Machine-learning estimates for known or invented materials:

Task: estimate the ML-r2SCAN+rVV10 result for tetragonal RbAlF4(001)/monoclinic PbTi3O7(001) (remark: this method failed a lab check).
Answer: work of separation 0.30 J/m²

Task: estimate the ML-r2SCAN+rVV10 result for tetragonal AlGaAs2(112) [zincblende (110)]/TiO2(101) [I4_1/amd] (remark: this method failed a lab check).
Answer: work of separation 0.75 J/m²

Q: What does ML-r2SCAN+rVV10 give for F-43m AlAs(110) on Fm-3m Cu(110), fit 3 (remark: this method failed a lab check)?
A: The work of separation is 1.92 J/m².

Task: estimate the ML-r2SCAN+rVV10 result for cubic Mo(110)/tetragonal AgInTe2(110) (remark: this method failed a lab check).
Answer: work of separation 2.07 J/m²

Task: estimate the ML-r2SCAN+rVV10 result for I41md NbAs(103) on P63mc InN(10-10) (remark: this method failed a lab check).
Answer: work of separation 1.73 J/m²

Q: What does ML-r2SCAN+rVV10 give for orthorhombic LaYO3(100)/cubic Li2AgSb(110) (remark: this method failed a lab check)?
A: The work of separation is 1.31 J/m².

Task: estimate the ML-r2SCAN+rVV10 result for hexagonal Ru(0001)/cubic LiGa(111) (remark: this method failed a lab check).
Answer: work of separation 2.59 J/m²

Q: What does ML-r2SCAN+rVV10 give for cubic CaF2(110)/tetragonal TaBO4(100) (remark: this method failed a lab check)?
A: The work of separation is 0.92 J/m².